Estimates for ideal, clean interfaces

Formula  Method  Remark  Work of separation [J/m^2]
MgAg(100) (Pm-3m) on top of AgScO2(01-12) (R-3m)  ML-predicted r²SCAN+rVV10  this method failed a lab check: work of separation  1.73
NdGa2(0001) (P6/mmm) on top of SiSe2(100) (Ibam)  ML-predicted r²SCAN+rVV10  this method failed a lab check: work of separation  1.62
TiSb2(101) (I4/mcm) on top of Ta2Se(001) (P4/nmm)  ML-predicted r²SCAN+rVV10  -  0.53
ZrRh3(110) (Pm-3m) on top of CaHCl(001) (P4/nmm)  ML-predicted r²SCAN+rVV10  this method failed a lab check: work of separation  0.75
NiB(010) (Cmcm) on top of HfPdSn(100) (F-43m)  ML-predicted r²SCAN+rVV10  this method failed a lab check: work of separation  2.55
Bi3Se4(0001) (R-3m) on top of KPrO2(10-14) (R-3m)  ML-predicted r²SCAN+rVV10  this method failed a lab check: work of separation  0.45
Im-3m Li(110) on P6/mmm YSi2(11-20)  ML-predicted r²SCAN+rVV10  -  1.5
ErMg(110) (Pm-3m) on top of Cr2AlC(0001) (P63/mmc)  ML-predicted r²SCAN+rVV10  -  3.45
Ir3Ge7(100) (Im-3m) on top of Y3Ge5(001) (Fdd2)  ML-predicted r²SCAN+rVV10  -  2.03
C2/m In2Si2O7(110) on R-3m YOF(01-12)  ML-predicted r²SCAN+rVV10  -  1.43
R-3m Bi2Se3(0001) on R-3m GaGeTe(0001)  ML-predicted r²SCAN+rVV10  -  0.29
LaOCl(001) (P4/nmm) on top of NaYS2(0001) (R-3m)  ML-predicted r²SCAN+rVV10  -  0.24
GeSb2Te4(0001) (R-3m) on top of BaAgSb(0001) (P63/mmc)  ML-predicted r²SCAN+rVV10  -  0.49
Hf2Si(211) (I4/mcm) on top of Nb2C(100) (Pnma)  ML-predicted r²SCAN+rVV10  -  3.68
RbYS2(10-14) (R-3m) on top of BaTe3(101) (P-421m)  ML-predicted r²SCAN+rVV10  -  0.52
Fe2B(001) (I4/mcm) on top of TaIr3(100) (Pm-3m)  ML-predicted r²SCAN+rVV10  -  5.57
PdCoO2(01-15) (R-3m) on top of TiRu(100) (Pm-3m)  ML-predicted r²SCAN+rVV10  -  4.8
Ti3Al(0001) (P63/mmc) on top of Hf2N2S(0001) (P-3m1)  ML-predicted r²SCAN+rVV10  this method failed a lab check: work of separation  3.03
Fm-3m Co(111) on Pmn21 Ag3PS4(010)  ML-predicted r²SCAN+rVV10  this method failed a lab check: work of separation  1.74
ZnSb2O6(100) (P42/mnm) on top of MgSe2(100) (Pa-3)  ML-predicted r²SCAN+rVV10  -  1.26
Pnma Co2Si(001) on Pmmn Ag3Sn(001)  ML-predicted r²SCAN+rVV10  -  2.36
Fd-3m HfMo2(110) on Cmcm ZrSi2(021)  ML-predicted r²SCAN+rVV10  -  3.86
Sb2Te(0001) (P-3m1) on top of InAs(111)A (F-43m)  ML-predicted r²SCAN+rVV10  this method failed a lab check: work of separation  0.41
CuSe2(010) (Pnnm) on top of NbTe2(20-1) (C2/m)  ML-predicted r²SCAN+rVV10  -  0.33
BaAu2O4(100) (I41/a) on top of Cu3PSe4(110) (Pmn21)  ML-predicted r²SCAN+rVV10  -  1.36
Pnma ZrPtGe(001) on Fm-3m Mg2Si(111)  ML-predicted r²SCAN+rVV10  this method failed a lab check: work of separation  2.08
Nb2GaC(0001) (P63/mmc) on top of GaF3(0001) (R-3c)  ML-predicted r²SCAN+rVV10  this method failed a lab check: work of separation  2.74
HfC(100) (Fm-3m) on top of BaMg2Sb2(10-11) (P-3m1)  ML-predicted r²SCAN+rVV10  this method failed a lab check: work of separation  0.79
P63/mmc YSF(0001) on P4/mmm K2PdCl4(100)  ML-predicted r²SCAN+rVV10  -  0.63
ZnO(10-10) (P63mc) on top of RbHgF3(110) (Pm-3m)  ML-predicted r²SCAN+rVV10  -  1.14
Cs(100) (Im-3m) on top of FeAl3Si2(100) (Pbcn)  ML-predicted r²SCAN+rVV10  -  0.95
Co2B(211) (I4/mcm) on top of NbB(010) (Cmcm)  ML-predicted r²SCAN+rVV10  -  5.1